Approximate values from a learned model for materials that may not exist

## glassy Ga₁₈Ge₂₃S₅₉
ML-r2SCAN+D3 results
remark: a learned potential made the glass
predicted band gap excluding tail states: 2.2 eV

## PtS₂ monolayer supported on TaC(100)
ML-r2SCAN+rVV10 with HSE06 band edges results
remark: this method failed a lab check
n-type Schottky barrier: 0.7 eV

## orthorhombic LaCuAsP (Imm2, no. 44)
ML-DFT-r2SCAN results
ΔH_f: -1.0 eV/atom

## cubic Sn (Fd3̄m, no. 227), dilute Pt solute
ML-DFT-r2SCAN results
heat of solution ΔH_sol from the pure element: 0.1 eV

## tetragonal TiH₂(101) contact on cubic Cs₂TeCl₆(111)
ML-r2SCAN+rVV10 with HSE06 band edges results
remark: this method failed a lab check
n-type Schottky barrier: 0.6 eV

## glassy 59.2SiO₂·21.8Sc₂O₃·19Al₂O₃
ML-DFT-r2SCAN results
remark: a learned potential made the glass
formation energy: -3.2 eV/atom

## Nb₃Sc/a-ZrO₂
ML-DFT-r2SCAN results
remark: a learned potential made the glass
unrelaxed work of adhesion: 4.1 J/m²

## hexagonal La₃CuGeS₇ (P6₃, no. 173)
ML-DFT-r2SCAN results
hole eff. mass: 1.7 mₑ